Calculated results with some random noise added

## o-HfO2 (Pca21), Ta-C pair (Ta_Hf–C_O)
approximate HSE06 results
E_c − ε(+3/−1): 3.3 eV